# A fitted model's guesses for possibly hypothetical materials (not simulated directly)

We ran ML-DFT-r2SCAN on Sr₂Sc₆TaMn₂Ga [Cmcm] and found that its enthalpy of formation is 0.0 eV atom⁻¹.

We ran ML-r2SCAN+rVV10 on I41md NbP(101) on F-43m ZrCoBi(110) (remark: this method failed a lab check) and found that its ideal work of separation (W_sep) is 2.9 J m-2.

When amorphous As₀.₄₂Si₀.₃₆Se₀.₁₇Ga₀.₀₅ is calculated with ML-r2SCAN+D3 (remark: a learned potential made the glass), the formation energy is -0.2 eV atom⁻¹.

When Cd₄SSe₃ [Pmm2] is calculated with ML-B3LYP, the static relative permittivity is 9.

We ran ML-DFT-r2SCAN on a neutral Pb vacancy in Hf3PbO8 [P-1] (Pb-rich) and found that its formation energy is 7.2 eV.

When the neutral V_Hf defect in BaHf₄Se₈ [R-3m] (μ_Hf at the Hf-rich limit) is calculated with ML-r2SCAN+rVV10, the formation energy is 2.6 eV.

We ran ML-r2SCAN+rVV10 with HSE06 band edges on NiAl(110) on Ga2O3(11−20) (corundum structure) and found that its E_c − E_F at the interface is 0.5 eV.

We ran an ML model of the study of adsorption in HSE06 (starting from r2SCAN's structures) on a (10-14)-oriented surface of magnesium zirconate [R-3] and found that its OH adsorption energy (HSE06) is 1.5 eV.

We ran ML-r2SCAN with HSE06 band edges on the Si_Mn defect in manganese metasilicate [C2/c] (under the most favorable growth conditions for the defect) (remark: further charges may be stable) and found that its defect formation enthalpy with the Fermi energy at midgap is 2.4 eV.

We ran ML-r2SCAN+rVV10 on Cs₅InTe₄ [I222] and found that its bulk modulus K is 12 GPa.

When Rb2NpSe2Cl2 [I4/mmm] is calculated with ML-r2SCAN+rVV10, the CBM effective mass is 4 m_e.

When the interface of Si₁₋ₓGeₓ (x = 0.75) with Si₁₋ₓGeₓ (x = 0.71875) on AlAs₀.₃₇₅P₀.₆₂₅(001) is calculated with ML-HSE06 with spin–orbit coupling (remark: this method failed a lab check), the conduction band step from Si₀.₂₅Ge₀.₇₅ to Si₀.₂₈₁₂₅Ge₀.₇₁₈₇₅ is 0.0 eV.